Learned estimates of DFT results for possibly hypothetical materials

Calculations on EuZn2Si2 (space group I4/mmm) with ML-DFT (r2SCAN) yield a volume of 18 Å³/atom.
Calculations on Ca3MgIn2 (space group P4/mmm) with ML-DFT (r2SCAN) yield an elastic constant (C33) of 41 GPa.
With ML-DFT (r2SCAN), we obtain for Sr3S2Ga2 (space group C2/m) an interband ε2 (2 eV) of 7.
With ML-DFT (r2SCAN), we obtain for Y2Fe3Ga (space group R-3m) a plasmonic quality −ε1/ε2 at 633 nm of 0.1.
With ML-r2SCAN+U, we obtain for Ba2MnF6 (space group P-1) a density of 5.1 g/cm³.
Calculations on CaTm2Po4 (space group Pnma) with ML-DFT (r2SCAN) yield a widest phonon gap of 10 cm-1.
With ML-DFT (r2SCAN), we obtain for PtBiS (space group R3m) an interband ε2 (0.75 eV) of 20.
Calculations on Mg3LaCr2O9 (space group C2) with ML-r2SCAN+U yield a hole density of states mass of 6 m_e.
Calculations on SrCuAl (space group Pbcm) with ML-DFT (r2SCAN) yield a cohesive energy of 3.3 eV/atom.
With ML-r2SCAN with HSE06 band edges, we obtain for V_Bi in SrBi2SiO6 (space group Cmc21) (defect formation energy minimized over growth conditions) (remark: further charges may be stable) a formation energy with Fermi level at valence band top (charge 0) of 4.4 eV.
Calculations on VMn3Ag8Si4 (space group Pm-3m) with ML-DFT (r2SCAN) yield a density of 7.9 g/cm³.
Calculations on MgCoRh2C (space group P4/mmm) with ML-DFT (r2SCAN) yield an interband ε2 (1 eV) of 36.